Approximate values: calculated results with some random noise added.

Note on a bilayer with In2Se3-oct on top of CdI2: band offset CBM(In2Se3-oct) − CBM(CdI2) with approximate r²SCAN+rVV10 with HSE06 band edges is about -1.96 eV.
Using approximate HSE06, we find that the Eb for p-type limit, EF = Ev (energy cost of separating the pair) for Sb on Sn's site next to a vacancy of O in rutile SnO2 (P42/mnm) is about -1.09 eV.
Using approximate r2SCAN, we find that the minimum energy found with respect to the nearest pair for charge -1 and defect–defect distance 3.73 Å for a Sc–C defect pair (Sc_{Ga}–C_{N}) in wurtzite GaN (P6_3mc) is about -0.36 eV.
Entry for C on N's site next to Li on Al's site in wurtzite AlN (P63mc) (remark: C_N–Li_Al(+2) has rearranged away from the named sites; C_N–Li_Al can rearrange into a lower defect): approximate HSE06 (-1/+2) thermodynamic transition level below the conduction band edge = 3.91 eV.
For a C–P defect pair (C_{i}–P_{C}) in 4H-SiC (remark: P_C–C_i(+3) has rearranged away from the named sites), approximate r2SCAN gives the (+2/+3) thermodynamic transition level above the valence band edge as about 0.11 eV.
Our approximate r2SCAN estimate of the migration barrier within the (0 0 1) plane for diffusion of Ti-site Nb via Ti vacancies in hcp Ti is 0.63 eV.
Density functional theory with approximate HSE06 + SOC puts the band offset CBM(In0.625Al0.375As) − CBM(InAs0.875Sb0.125) for the InAsSb (Sb content 12.5%)/InAlAs (In content 62.5%) interface, (001) orientation, at the in-plane lattice constant of InAs0.625P0.375 at 0.61 eV.
Applied to a Ti–S defect pair (Ti_{Hf}–S_{O}) in monoclinic HfO2 (P2_1/c), approximate r2SCAN gives the (+2/+4) thermodynamic transition level above the valence band edge as 0.9 eV.
With approximate r2SCAN, the migration barrier within the (0 0 1) plane for P hopping between interstitial positions in bulk 2H-WSe2 (charge state 0, unpaired electrons: 1) is about 1.94 eV.
Here the band offset CBM(BN) − CBM(Bi2Te3) for BN on Bi2Te3 is given by approximate r²SCAN+rVV10 with HSE06 band edges as about 3.5 eV.
With approximate HSE06, the Eb for (Ga_{Hf}–La_{Zr})^{0} formed from Ga_{Hf}^{0} + La_{Zr}^{0} (energy cost of separating the pair) for a La–Ga defect pair (La_{Zr}–Ga_{Hf}) in ordered Hf0.5Zr0.5O2 (Pc, long-range-ordered alloy) (remark: the host may rearrange around Ga_Hf–La_Zr(0)) is 1.89 eV.
For an interfacial Mg_Ge or Mg_Si defect in the Ge/Si(111) heterostructure (1.95×10¹⁴/cm²), the partition energy ΔE_part (in Ge relative to in Si) expected from approximate r2SCAN is -1.1 eV.
The entry for F on O's site next to a vacancy of O in α-SnO (P4/nmm) records the approximate HSE06 metastable (+2/+3) thermodynamic transition level above the valence band edge as 0.62 eV.
The approximate r2SCAN ΔE_seg (deepest site) for Be in the Ir matrix (T = 900 K) is -0.8 eV.
